Calculated results with some random noise added

compound  symmetry  system  method  remark  result
bulk hexagonal BN  -  B atom occupying a N site paired with a Be atom occupying a B site  approximate HSE06  -  location of ε(-1/-2) above the valence band edge 4.38 eV
wurtzite AlN  -  vacancy on the N site beside a C atom occupying a N site  approximate HSE06  -  location of ε(0/-1) above the valence band edge 4.38 eV
diamond  -  Si_C-H_i pair  approximate HSE06  Si_C–H_i(0) is lower with its parts further apart  transition level for +1/0 relative to the VBM 2.38 eV
hafnon, HfSiO4  -  F_O-Ti_Hf complex  approximate HSE06  some electrons of F_O–Ti_Hf(-4) may be the host's own  transition level above valence band (-3/-4) 7.14 eV
bixbyite Sc2O3  -  nearest-neighbor pair of a Sc vacancy and Si replacing a Sc atom  approximate HSE06  the host may rearrange around Si_Sc–v_Sc(+2); the host may rearrange around Si_Sc–v_Sc(+1)  ε(+2/+1) above the valence band maximum 0.96 eV
HfZrO4  Pc  substitutional Y on the Hf site directly beside La substituting for Hf, an ordered alloy  approximate HSE06  -  E(0/-2) − E_VBM 1.79 eV
HfO2  Pca21  empty Hf lattice site as a nearest neighbour of a vacancy on the O sublattice  approximate HSE06  v_Hf–v_O(-4) may not be converged  -3/-4 thermodynamic level (from VBM) 5.1 eV
α-quartz SiO2  -  1NN complex of C on the O sublattice with the H interstitial  approximate HSE06  -  position of the +1/0 level above the VBM 2.09 eV
4H-SiC  -  B_C-Si_C complex  approximate HSE06  at or just beyond a band edge in HSE06  transition level above valence band (+2/+1) -0.08 eV
monoclinic ZrO2  -  Nb substituting for Zr and Ca on the Zr sublattice side by side  approximate HSE06  -  transition level above valence band (-1/-2) 4.33 eV
orthorhombic Si2N2O  -  complex of O at a N site and O replacing a N atom  approximate HSE06  the host may rearrange around O_N–O_N(-1)  (-1/-2) level measured from the valence band maximum 5.26 eV
β-Si3N4  -  Ge replacing a Si atom next to Ti on the Si site  approximate HSE06  Ge_Si–Ti_Si(-3) has rearranged away from the named sites; some electrons of Ge_Si–Ti_Si(-3) may be the host's own  energy of the -1/-3 transition above the valence band top 5.2 eV
InGaZnO4  P2/m  first-neighbour pair formed by a vacancy left by a missing Ga atom and W substituting for In, an ordered alloy  approximate HSE06  W_In–v_Ga can rearrange into a lower defect  transition level above valence band (+2/+1) 0.78 eV
diamond-cubic Ge  Fd-3m  Sn atom occupying a Ge site paired with an extra, interstitial F atom  approximate HSE06  -  +1/-1 level relative to the VBM -0.05 eV